Properties predicted by machine learning for real and hypothetical materials (not calculations)

A (211) slab of intermetallic Al3Pd (Pm-3n) was studied in ML-r²SCAN, where its surface energy σ equals 1.1 J m⁻².